Surrogate-model predictions

surrogate r2SCAN+rVV10 run on Ba₂TiO₄(010) (P2₁/c) with a FeRh(100) (Pm-3m) overlayer (remark: this method failed a lab check: work of separation) finished: work per unit area to separate the interface into two free surfaces = 0.79 J m⁻²
surrogate r2SCAN+rVV10 run on ZrAl₃(101) (I4/mmm) with a Ti₂O(0001) (P-3m1) overlayer finished: work per unit area to separate the interface into two free surfaces = 3.76 J m⁻²
surrogate r2SCAN+rVV10 run on NdN(100) (Fm-3m) with a MnTiO₃(0001) (R-3) overlayer finished: work per unit area to separate the interface into two free surfaces = 1.75 J m⁻²
surrogate r2SCAN+rVV10 run on YB₆(111) (Pm-3m) with a LaSn₃(111) (Pm-3m) overlayer finished: work per unit area to separate the interface into two free surfaces = 1.22 J m⁻²
surrogate r2SCAN+rVV10 run on Ta₅B₆(010) (Cmmm) with a CrB(010) (Cmcm) overlayer finished: work per unit area to separate the interface into two free surfaces = 6.05 J m⁻²
surrogate r2SCAN+rVV10 run on Cmcm YSi(001) on P6/mmm HfB2(11-20) finished: work per unit area to separate the interface into two free surfaces = 2.64 J m⁻²
surrogate r2SCAN+rVV10 run on LaMg₃(111) (Fm-3m) with a LaRu₂(111) (Fd-3m) overlayer finished: work per unit area to separate the interface into two free surfaces = 3 J m⁻²
surrogate r2SCAN+rVV10 run on LaCuO₃(01-12) (R-3c) with a ScSe(100) (Fm-3m) overlayer finished: work per unit area to separate the interface into two free surfaces = 5.89 J m⁻²